# Approximate values from a learned model for possibly hypothetical materials

ML-r2SCAN meta-GGA gives Na3B5O9 [P212121, #19] a predicted least direct gap of 5.5 eV. ML-r2SCAN meta-GGA predicts that LaIr2P [P6222, #180] has a mean sound speed of 2.4 km/s. ML-r2SCAN meta-GGA predicts that Hf5Ti6Mn3Co2Po3 [Cmmm] has a states at Fermi level of 0.56 per eV per atom. ML-r2SCAN meta-GGA gives Ca2Cu3Si5 [Pm] a bulk over shear modulus of 1.8. ML-r2SCAN meta-GGA predicts that C4H8ClLiO2 [P212121, #19] (calculated at 300 K) has a lattice thermal conductivity in 100 nm grains of 1.1 W/(m K). ML-r2SCAN+U predicts that ScNi3XeO8 [R-3m] has a net magnetic moment of 0.07 μB/atom. ML-r2SCAN meta-GGA predicts that Sr4La2Ag3P12Pd3 [R-3] has a volume of 22 Å³/atom. ML-r2SCAN meta-GGA gives Y5MgCa4 [P4/mmm, #123] a sunlight absorbed by an opaque piece of 42 %.